Within ML-HSE06, As vacancy in IrSi3As3 [Cm] (remark: further charges may be stable) is found to have an E(+1/0) - E$_{VBM}$ of 0.50 eV.
An aluminum-for-beryllium substitution in CsCuBeTe$_{2}$ [Pbcm] was studied in ML-HSE06 (remark: further charges may be stable), where its E(+1/0) - E$_{VBM}$ equals 1.42 eV.
Within ML-r2SCAN with HSE06 band edges, an aluminum-for-beryllium substitution in Be$_{2}$Si$_{2}$As$_{3}$Sb [C2] (remark: further charges may be stable) is found to have an E(+1/0) - E$_{VBM}$ of 1.21 eV.
Silicon on the rubidium site in Rb$_{2}$ZnSiTe$_{4}$ [I$\bar{4}$2m] was studied in ML-r2SCAN with HSE06 band edges (remark: further charges may be stable), where its E(+1/0) - E$_{VBM}$ equals 0.89 eV.
Within ML-HSE06, a tellurium-for-fluorine substitution in BaSiF$_{6}$ [R$\bar{3}$m] (remark: further charges may be stable) is found to have an E(+1/0) - E$_{VBM}$ of 3.83 eV.
A lanthanum-for-mercury substitution in Hg$_{3}$ZnS$_{4}$ [P$\bar{4}$3m] was studied in ML-HSE06 (remark: further charges may be stable), where its E(+1/0) - E$_{VBM}$ equals 1.02 eV.
An aluminum-for-magnesium substitution in CaMg$_{2}$N$_{2}$ [P$\bar{3}$m1] was studied in ML-DD-RSH-CAM (remark: further charges may be stable), where its E(+1/0) - E$_{VBM}$ equals 3.75 eV.
Within ML-HSE06, a magnesium self-interstitial in MgHfF$_{6}$ [Cmme] (remark: further charges may be stable) is found to have an E(+1/0) - E$_{VBM}$ of 8.08 eV.
A missing oxygen atom in Lu$_{2}$TiO$_{5}$ [Cmcm] was studied in ML-HSE06 (remark: further charges may be stable), where its E(+1/0) - E$_{VBM}$ equals 4.08 eV.
Within ML-r2SCAN+rVV10 with HSE06 band edges, an indium-for-cadmium substitution in Mg$_{3}$CdPo$_{4}$ [P$\bar{4}$3m] (remark: further charges may be stable) is found to have an E(+1/0) - E$_{VBM}$ of 1.57 eV.
Within ML-HSE06, a chlorine-for-oxygen substitution in Mg$_{2}$Ti$_{3}$O$_{8}$ [P6$_{3}$mc] (remark: further charges may be stable) is found to have an E(+1/0) - E$_{VBM}$ of 3.74 eV.
Within ML-HSE06, a magnesium self-interstitial in MgAl$_{2}$B$_{28}$ [Cm] (remark: further charges may be stable) is found to have an E(+1/0) - E$_{VBM}$ of 1.74 eV.